Machine-learning estimates, not calculations

ML-predicted r2SCAN+rVV10 predicts that cubic NaBr(100) on a wurtz-stannite Cu2MgSiSe4(010) substrate has a work per unit area to separate the interface into two free surfaces of 0.24 J/m².

ML-predicted r2SCAN+rVV10 gives 3C-Ag(100) on a hexagonal Hf(10-10) substrate a work per unit area to separate the interface into two free surfaces of 2.81 J/m².

ML-predicted r2SCAN+rVV10 predicts that cubic Ir(111) on a cubic Yb(100) substrate has a work per unit area to separate the interface into two free surfaces of 3.4 J/m².

ML-predicted r2SCAN+rVV10 predicts that cubic SrTl(100) on a tetragonal CuInS2(110) substrate (remark: this method failed a lab check: work of separation) has a work per unit area to separate the interface into two free surfaces of 1.64 J/m².

ML-predicted r2SCAN+rVV10 predicts that rhombohedral PtTe(0001) on a tetragonal NbPd3(101) substrate has a work per unit area to separate the interface into two free surfaces of 2.52 J/m².

ML-predicted r2SCAN+rVV10 predicts that rhombohedral NaLuS2(10-14) on a cubic ZrO2(110) substrate has a work per unit area to separate the interface into two free surfaces of 1.04 J/m².

ML-predicted r2SCAN+rVV10 gives Cmce CoGe2(110) on Pm-3m ZrIr3(110) a work per unit area to separate the interface into two free surfaces of 4.46 J/m².

ML-predicted r2SCAN+rVV10 gives P63mc ZnO(10-10) on Pna21 MgSiN2(010) a work per unit area to separate the interface into two free surfaces of 1.67 J/m².

ML-predicted r2SCAN+rVV10 predicts that hexagonal TaS2(0001) on a tetragonal Sr4P2O(101) substrate (remark: this method failed a lab check: work of separation) has a work per unit area to separate the interface into two free surfaces of 1.13 J/m².

ML-predicted r2SCAN+rVV10 predicts that the Ca(111)–MoB2(10−14) interface (remark: this method has passed no lab check, and failed one on pairs that react) has a reversible work per unit area to separate the interface into two free surfaces of 2.51 J/m².

ML-predicted r2SCAN+rVV10 gives orthorhombic CaAg(001) on a cubic ZrB12(100) substrate a work per unit area to separate the interface into two free surfaces of 2.35 J/m².

ML-predicted r2SCAN+rVV10 predicts that Hf(0001) on ZnAl2O4(001) (spinel structure) (remark: this method failed a lab check: a work of adhesion's change between two substrates) has a reversible work per unit area to separate the interface into two free surfaces of 1.7 J/m².

ML-predicted r2SCAN+rVV10 gives the NiAl(110)–Mo2N(001) interface (remark: this method has passed no lab check, and failed one on pairs that react) a reversible work per unit area to separate the interface into two free surfaces of 3 J/m².

ML-predicted r2SCAN+rVV10 predicts that Pa-3 PdSb2(100) on P-3m1 TiSe2(0001) has a work per unit area to separate the interface into two free surfaces of 0.39 J/m².

ML-predicted r2SCAN+rVV10 gives triclinic Te3SeO8(001) on a tetragonal ZnF2(100) substrate a work per unit area to separate the interface into two free surfaces of 0.32 J/m².

ML-predicted r2SCAN+rVV10 predicts that Cmcm TlI(010) on Pnma Ca2GeO4(010) has a work per unit area to separate the interface into two free surfaces of 0.61 J/m².